Estimates, from a fitted model

Columns: ML-estimated volume per atom V₀ [Å³]; ML-estimated formation energy [eV/atom]
YNpSr<sub>2</sub>Yb<sub>2</sub>O<sub>9</sub> = 14.39, -3.61
Th<sub>7</sub>B<sub>3</sub> = 24.6, -0.31
Mo<sub>2</sub>ULa<sub>3</sub>Na<sub>5</sub>O<sub>16</sub> = 14.60, -2.80
PoS<sub>2</sub> = 25.9, -0.05
Ga<sub>9</sub>VTi<sub>3</sub>Po = 16.89, -0.38
ThNaCsF<sub>6</sub> = 17.54, -3.80
UK<sub>3</sub>C<sub>4</sub>S<sub>14</sub> = 24.2, -0.59
Bi<sub>3</sub>MnU<sub>2</sub> = 27.9, -0.38